Surrogate-model predictions

the C2/m Al₂O₃ (100)/Pmc2₁ AlInN₂ (100) [wurtzite (11-20)] interface was studied in estimated r2SCAN+rVV10, where its work of separation equals 1 J/m². Within estimated r2SCAN+rVV10, the I4/mcm Zr₂Si (101)/Pm-3m HoRh (111) interface is found to have a work of separation of 3.7 J/m². Within estimated r2SCAN+rVV10, Fm-3m K2S(111) on R-3m KErTe2(0001) is found to have a work of separation of 0.5 J/m². the C2/m Ni₃Sn₄ (001)/Fm-3m Rh₂P (100) interface was studied in estimated r2SCAN+rVV10, where its work of separation equals 3.7 J/m². Within estimated r2SCAN+rVV10, the Pm-3m MgPd (110)/P-4m2 HgCdTe₂ (100) [zincblende (110)] interface (remark: this method failed a lab check: work of separation) is found to have a work of separation of 1.4 J/m². Within estimated r2SCAN+rVV10, the Ama2 Sr₂SnS₄ (100)/P2₁/m HfSe₃ (10-1) interface is found to have a work of separation of 0.5 J/m². Within estimated r2SCAN+rVV10, the Pm-3m ThRh₃ (111)/Fm-3m Pb (111) interface is found to have a work of separation of 2.5 J/m². Within estimated r2SCAN+rVV10, the Fd-3m ZrMo₂ (111)/P2/c ScTaO₄ (010) interface (remark: this method failed a lab check: work of separation) is found to have a work of separation of 1.9 J/m².